# Neural-network predictions for known or invented materials (not first-principles results)

Calculations on tetragonal Cr4TiAl3 (#123) with ML-DFT (r2SCAN) yield a lowest plasmon of 17.6 eV.

With ML-DFT (r2SCAN), we obtain for tetragonal Sn4In4Mg6La5 (#125) a lowest plasmon of 12.1 eV.

With ML-DFT (r2SCAN), we obtain for hexagonal Cu6Ca2Si3 (#189) a lowest plasmon of 14.1 eV.

With ML-DFT (r2SCAN), we obtain for monoclinic Pt2RuY (#11) a lowest plasmon of 12.1 eV.

Calculations on Nb8AsSe3S4 (R-3m) with ML-r²SCAN+rVV10 yield a lowest plasmon of 22.0 eV.

With ML-DFT (r2SCAN), we obtain for cubic CuGe2 (#225) a lowest plasmon of 16.4 eV.

With ML-DFT (r2SCAN), we obtain for tetragonal Co5YSb (#123) a lowest plasmon of 15.2 eV.

Calculations on tetragonal Ga7PtBa2 (#115) with ML-DFT (r2SCAN) yield a lowest plasmon of 12.1 eV.